Estimated by a model fitted to DFT

At the surrogate HSE06 level, a pair made of the Cu interstitial and the O interstitial in 4H-SiC shows a binding energy E_b for Cu_i^{1+} + O_i^{2-} -> (Cu_i-O_i)^{1-} (positive = bound) of 1.55 eV.
According to ML-predicted HSE06, a pair made of Cd incorporated on the Si sublattice and interstitial Si in zincblende Si0.5Ge0.5 (an ordered alloy) (remark: shallow levels aren't counted) has a charge-state transition level (2+/1+) referenced to the VBM of 0 eV.
At the surrogate HSE06 level, a pair made of K incorporated on the Ga sublattice and Li incorporated on the Ga sublattice in beta-Ga2O3 (No. 12) shows a binding energy E_b for neutral defects (positive = bound) of 2.67 eV.
At the ML-estimated HSE06 level, interstitial Li next to interstitial Li in diamond cubic Si (Fd-3m) shows a binding energy E_b for Li_i^{1+} + Li_i^{1+} -> (Li_i-Li_i)^{2+} (positive = bound) of -0.39 eV.
At the ML-predicted HSE06 level, a pair made of Ca incorporated on the Al sublattice and Hf incorporated on the Al sublattice in θ-Al2O3 (No. 12) shows a binding energy E_b for Ca_Al^{1+} + Hf_Al^{1+} -> (Ca_Al-Hf_Al)^{2+} (positive = bound) of -0.1 eV.
According to estimated HSE06, a pair made of Cu incorporated on the B sublattice and Ti incorporated on the B sublattice in c-BN has a binding energy E_b for Cu_B^{2-} + Ti_B^{1+} -> (Cu_B-Ti_B)^{1-} (positive = bound) of 1.9 eV.
At the ML-HSE06 level, a pair made of As incorporated on the N sublattice and Fe incorporated on the Al sublattice in wurtzite AlN (No. 186) shows a binding energy E_b for As_N^{1+} + Fe_Al^{0} -> (As_N-Fe_Al)^{1+} (positive = bound) of 1.16 eV.
According to surrogate HSE06, a pair made of Li incorporated on the Sn sublattice and the Fe interstitial in cassiterite (SnO2) (remark: shallow levels aren't counted) has a charge-state transition level (1+/0) under the CBM of 1.43 eV.
According to estimated HSE06, a pair made of S incorporated on the O sublattice and the H interstitial in c-In2O3 (remark: shallow levels aren't counted) has a charge-state transition level (3+/1+) referenced to the VBM of 1.24 eV.
According to ML-predicted HSE06, a pair made of C incorporated on the Ga sublattice and Si incorporated on the Ga sublattice in zincblende GaP (remark: shallow levels aren't counted) has a charge-state transition level (2+/0) referenced to the VBM of 1.21 eV.
According to surrogate r2SCAN, diffusion of interstitial Mn in HfO2 (No. 29) (polar orthorhombic, 2+ charge state) has a migration barrier of 2.78 eV.
According to ML-estimated HSE06, Ca on Zr's site next to interstitial O in monoclinic ZrO2 (P21/c) has a binding energy E_b for Ca_Zr^{2-} + O_i^{0} -> (Ca_Zr-O_i)^{2-} (positive = bound) of 0.5 eV.
According to ML-HSE06, a pair made of C incorporated on the Si sublattice and the C interstitial in β-Si3N4 (remark: shallow levels aren't counted) has a charge-state transition level (1-/2-) referenced to the VBM of 3.8 eV.
At the estimated HSE06 level, diffusion of interstitial Ru in TiO2 (No. 141) (anatase, 1+ charge state) shows a migration barrier of 1.42 eV.
According to ML-estimated HSE06, Na on Hf's site next to interstitial O in HfZrO4 (Pc) (an ordered alloy) has a binding energy E_b for Na_Hf^{1-} + O_i^{0} -> (Na_Hf-O_i)^{1-} (positive = bound) of 1.5 eV.
At the ML-HSE06 level, a pair made of Li incorporated on the Ga sublattice and Te incorporated on the N sublattice in wurtzite GaN shows a binding energy E_b for Li_Ga^{1-} + Te_N^{1+} -> (Li_Ga-Te_N)^{0} (positive = bound) of 2.51 eV.
According to ML-predicted HSE06, Mn on Ge's site next to Zn on Ge's site in diamond-cubic Ge (Fd-3m) has a binding energy E_b for Mn_Ge^{1+} + Zn_Ge^{2-} + h⁺ -> (Mn_Ge-Zn_Ge)^{0} (positive = bound) of 0.94 eV.
According to ML-predicted HSE06, Mo on Sc's site next to N on O's site in cubic Sc2O3 (Ia-3) has a binding energy E_b for Mo_Sc^{2+} + N_O^{0} -> (Mo_Sc-N_O)^{2+} (positive = bound) of 1.6 eV.
At the estimated HSE06 level, a pair made of F incorporated on the O sublattice and the Cr interstitial in argutite (GeO2) shows a binding energy E_b for F_O^{1+} + Cr_i^{2+} -> (F_O-Cr_i)^{3+} (positive = bound) of -0.62 eV.
According to ML-predicted r2SCAN, diffusion of interstitial Mn in LaAlO3 (No. 167) (rhombohedral, 2+ charge state) has a migration barrier of 1.67 eV.
According to surrogate HSE06, a pair made of C incorporated on the Hf sublattice and Ta incorporated on the Si sublattice in HfSiO4 (No. 141) (remark: shallow levels aren't counted) has a charge-state transition level (3-/4-) referenced to the VBM of 6.37 eV.
At the estimated HSE06 level, a pair made of a substitutional P dopant and the H interstitial in C (No. 227) shows a binding energy E_b for neutral defects (positive = bound) of 2.38 eV.
At the surrogate HSE06 level, a vacancy of Mo next to interstitial Cr in 2H-MoS2 (P63/mmc) shows a binding energy E_b for neutral defects (positive = bound) of 4.1 eV.
According to ML-HSE06, diffusion of As-site Se via As vacancies in AlAs (No. 216) (zinc-blende, neutral charge state) has a migration barrier of 2.7 eV.
At the estimated HSE06 level, a pair made of C incorporated on the Se sublattice and Ga incorporated on the Zn sublattice in cubic ZnSe shows a binding energy E_b for C_Se^{0} + Ga_Zn^{1+} -> (C_Se-Ga_Zn)^{1+} (positive = bound) of 0.39 eV.
At the ML-r2SCAN level, diffusion of interstitial S in InGaZnO4 (No. 10) (ordered crystalline, 2- charge state) shows a migration barrier of 1.15 eV.
According to ML-predicted HSE06, diffusion of interstitial Mo in Cu2O (No. 224) (cuprite, 2+ charge state) has a migration barrier of 0.79 eV.
At the ML-predicted HSE06 level, Zr on In's site next to interstitial O in CuAu-I ordered InGaAs2 (P-4m2) (an ordered alloy) shows a binding energy E_b for Zr_In^{1+} + O_i^{0} -> (Zr_In-O_i)^{1+} (positive = bound) of 0.41 eV.
According to estimated HSE06, a pair made of Br incorporated on the S sublattice and Nb incorporated on the W sublattice in 2H-WS2 (No. 194) has a binding energy E_b for neutral defects (positive = bound) of 2.14 eV.
At the ML-HSE06 level, a pair made of Br incorporated on the O sublattice and Na incorporated on the Zn sublattice in B4 ZnO shows a binding energy E_b for neutral defects (positive = bound) of 3.21 eV.
According to ML-predicted HSE06, Se on N's site next to Sr on Si's site in Si2N2O (Cmc21) has a binding energy E_b for E_F at the CBM (positive = bound) of -0.31 eV.
According to ML-r2SCAN, diffusion of Mo-site In via Mo vacancies in Mo (No. 229) (bcc) has a migration barrier of 1.68 eV.